Estimated by a model fitted to DFT

When Y2Si2O7(110) with a PdTe2(0001) overlayer is calculated with ML-predicted r2SCAN+rVV10 (remark: this method failed a lab check: work of separation), the work of separation is 0.43 J m⁻². When Ru7B3(0001) with a Nb3Ge(111) overlayer is calculated with ML-predicted r2SCAN+rVV10, the work of separation is 5.77 J m⁻². When ZrRh3(100) with a hexagonal YSi2(10-11) overlayer is calculated with ML-predicted r2SCAN+rVV10, the work of separation is 4.56 J m⁻². We ran ML-predicted r2SCAN+rVV10 on TiRu(110) with a TiH2(101) overlayer and found that its work of separation is 3.32 J m⁻². We ran ML-predicted r2SCAN+rVV10 on TlBiTe2(0001) with a Ti2AlN(0001) overlayer (remark: this method failed a lab check: work of separation) and found that its work of separation is 1.38 J m⁻². When In2Ge2O7(010) with a Sb2Te(0001) overlayer is calculated with ML-predicted r2SCAN+rVV10 (remark: this method failed a lab check: work of separation), the work of separation is 0.59 J m⁻². We ran ML-predicted r2SCAN+rVV10 on BiGaO3(001) with an AlN(11-20) overlayer and found that its work of separation is 2.63 J m⁻². When GaAs(100) with a Ti3AlN(100) overlayer is calculated with ML-predicted r2SCAN+rVV10 (remark: this method failed a lab check: work of separation), the work of separation is 2.85 J m⁻². When BP(110) with a CuInTe2(103) overlayer is calculated with ML-predicted r2SCAN+rVV10, the work of separation is 0.87 J m⁻². When BeSe(110) with a MoSi2(101) overlayer is calculated with ML-predicted r2SCAN+rVV10 (remark: this method failed a lab check: work of separation), the work of separation is 0.83 J m⁻². We ran ML-predicted r2SCAN+rVV10 on Im-3m W(110) on Pm-3m YAg(110) and found that its work of separation is 3.34 J m⁻². We ran ML-predicted r2SCAN+rVV10 on NdZn(100) with a Ru5Si3(010) overlayer and found that its work of separation is 3.72 J m⁻². We ran ML-predicted r2SCAN+rVV10 on ScSe(100) with a Mo3Te4(11-20) overlayer and found that its work of separation is 0.68 J m⁻². We ran ML-predicted r2SCAN+rVV10 on AgInS2(101) with a Li2Te(110) overlayer and found that its work of separation is 0.82 J m⁻². When Ba2HfS4(001) with a CuCl(110) overlayer is calculated with ML-predicted r2SCAN+rVV10, the work of separation is 0.57 J m⁻². We ran ML-predicted r2SCAN+rVV10 on Cu(100) with a HfH2(101) overlayer and found that its work of separation is 2.55 J m⁻². When Ta2Se3(10-1) with a NdMg2(110) overlayer is calculated with ML-predicted r2SCAN+rVV10, the work of separation is 1.51 J m⁻². We ran ML-predicted r2SCAN+rVV10 on Bi2Al4O9(100) with a Nb2AlC(0001) overlayer (remark: this method failed a lab check: work of separation) and found that its work of separation is 0.89 J m⁻². When VNi3(101) with a Mo(111) overlayer is calculated with ML-predicted r2SCAN+rVV10, the work of separation is 5.74 J m⁻². We ran ML-predicted r2SCAN+rVV10 on YZn(100) with a Cu3Al(100) overlayer and found that its work of separation is 2.75 J m⁻². We ran ML-predicted r2SCAN+rVV10 on CrN(100) with a BaNb4O6(001) overlayer (remark: this method failed a lab check: work of separation) and found that its work of separation is 2.72 J m⁻². We ran ML-predicted r2SCAN+rVV10 on P4/mbm Mo3B2(100) on Pmn21 AgCu2PS4(010) (remark: this method failed a lab check: work of separation) and found that its work of separation is 3.09 J m⁻². When LuNiSb(110) with a BaPd(010) overlayer is calculated with ML-predicted r2SCAN+rVV10 (remark: this method failed a lab check: work of separation), the work of separation is 1.36 J m⁻². When N-terminated ε-Fe2N-type Ta2N(0001) covered by Fe(110) is calculated with ML-predicted r2SCAN+rVV10 (remark: this method has passed no lab check, and failed one on pairs that react), the work of separation is 3.34 J m⁻². When Sc3InN(100) with a TaP(101) overlayer is calculated with ML-predicted r2SCAN+rVV10, the work of separation is 3.15 J m⁻². When BiInO3(110) with an Al(110) overlayer is calculated with ML-predicted r2SCAN+rVV10 (remark: this method failed a lab check: work of separation), the work of separation is 1.83 J m⁻². We ran ML-predicted r2SCAN+rVV10 on rock-salt NbN(100) with a WB(112) overlayer and found that its work of separation is 3.35 J m⁻². When TiAl3(001) with a ScRh3(110) overlayer is calculated with ML-predicted r2SCAN+rVV10, the work of separation is 4.77 J m⁻². When Im-3m W(111) on R-3m KLaO2(0001) is calculated with ML-predicted r2SCAN+rVV10 (remark: this method failed a lab check: work of separation), the work of separation is 0.42 J m⁻². We ran ML-predicted r2SCAN+rVV10 on ZrMo2(111) with a Ta2N(11-2-1) overlayer and found that its work of separation is 4.97 J m⁻². We ran ML-predicted r2SCAN+rVV10 on ZrO2(001) (tetragonal zirconia type) covered by Cd(0001) (remark: this method failed a lab check: a work of adhesion's change between two substrates) and found that its work of separation is 0.55 J m⁻². We ran ML-predicted r2SCAN+rVV10 on YAg(110) with an Y2BiO2(101) overlayer and found that its work of separation is 1.65 J m⁻².